ML estimates for possibly hypothetical materials (not calculations).

We ran ML-r²SCAN on V(N)^0 in hexagonal W2LuN (space group P6_3/mmc, no. 194) (N-rich) and found that its formation energy E_f is 3.3 eV.
When IrSiF (space group P213) is calculated with ML-r²SCAN, the low-frequency dielectric constant is 15.